Estimated by a model fitted to DFT

Calculations on Pm-3m TmAu(111) on Pnma Ca3AsN(110) with ML-predicted r2SCAN+rVV10 (remark: this method failed a lab check: work of separation) yield an ideal work of separation of 1.7 J/m2.

With ML-predicted r2SCAN+rVV10, we obtain for SiGe(110) on top of AlGaAs2(112) [zincblende (110)] an ideal work of separation of 2.3 J/m2.

With ML-predicted r2SCAN+rVV10, we obtain for Ir3Ge7(110) on top of cubic GeTe(110) (remark: this method failed a lab check: work of separation) an ideal work of separation of 1.4 J/m2.

Calculations on Sr(001) on MgO(001) (rock salt structure) with ML-predicted r2SCAN+rVV10 (remark: this method failed a lab check: a work of adhesion's change between two substrates) yield an ideal work of separation of 0.2 J/m2.

With ML-predicted r2SCAN+rVV10, we obtain for ScGe(111) on top of Tm2O2S(0001) (remark: this method failed a lab check: work of separation) an ideal work of separation of 1.5 J/m2.

Calculations on V(100) on top of Y2C3(100) with ML-predicted r2SCAN+rVV10 yield an ideal work of separation of 3.3 J/m2.

With ML-predicted r2SCAN+rVV10, we obtain for Ti(10-10) on top of ZrGe(001) an ideal work of separation of 3.2 J/m2.

Calculations on Ce(111) bonded to Ti-ended TiB2(0001) with ML-predicted r2SCAN+rVV10 (remark: this method has passed no lab check, and failed one on pairs that react) yield an ideal work of separation of 3.1 J/m2.

Calculations on Fe(111) on top of Ti5Si4(100) with ML-predicted r2SCAN+rVV10 yield an ideal work of separation of 4.5 J/m2.

With ML-predicted r2SCAN+rVV10, we obtain for Ti3Al(0001) on top of SrTl(111) an ideal work of separation of 2.4 J/m2.

Calculations on Ce2N2Se(01-11) on top of BaMg2Sb2(10-11) with ML-predicted r2SCAN+rVV10 yield an ideal work of separation of 0.8 J/m2.

Calculations on PtSb(10-11) on top of LiRhO2(10-14) with ML-predicted r2SCAN+rVV10 (remark: this method failed a lab check: work of separation) yield an ideal work of separation of 1.5 J/m2.

Calculations on Fd-3m Si(110) on Pnma YF3(010) with ML-predicted r2SCAN+rVV10 yield an ideal work of separation of 0.4 J/m2.

Calculations on R-3m PdCoO2(01-15) on P-421m BaS3(001) with ML-predicted r2SCAN+rVV10 (remark: this method failed a lab check: work of separation) yield an ideal work of separation of 1.4 J/m2.

With ML-predicted r2SCAN+rVV10, we obtain for Ce(001) bonded to Si2N2O(110) (remark: this method failed its lab check) an ideal work of separation of 2.5 J/m2.

Calculations on P42/mnm MoO2(001) on C2/m Ga4GeO8(001) with ML-predicted r2SCAN+rVV10 (remark: this method failed a lab check: work of separation) yield an ideal work of separation of 1.1 J/m2.

With ML-predicted r2SCAN+rVV10, we obtain for Nb2GaC(10-10) on top of Si2N2O(100) (remark: this method failed a lab check: work of separation) an ideal work of separation of 2 J/m2.

Calculations on P4/mmm PdHg(110) on P63/mmc MoTe2(0001) with ML-predicted r2SCAN+rVV10 (remark: this method failed a lab check: work of separation) yield an ideal work of separation of 0.7 J/m2.

Calculations on LaB6(111) on top of Cr(100) with ML-predicted r2SCAN+rVV10 yield an ideal work of separation of 2.2 J/m2.

With ML-predicted r2SCAN+rVV10, we obtain for NbP(101) on top of IrGe4(10-11) an ideal work of separation of 2.5 J/m2.

With ML-predicted r2SCAN+rVV10, we obtain for Nb3Au(100) on top of YSi(010) an ideal work of separation of 2.5 J/m2.

With ML-predicted r2SCAN+rVV10, we obtain for TiCoSb(110) on top of CuInSe2(101) an ideal work of separation of 1.4 J/m2.

Calculations on Os(10-11) on top of CaCO3(10-14) with ML-predicted r2SCAN+rVV10 (remark: this method failed a lab check: work of separation) yield an ideal work of separation of 0.9 J/m2.

With ML-predicted r2SCAN+rVV10, we obtain for Ac(110) on top of ZrB12(100) an ideal work of separation of 2.6 J/m2.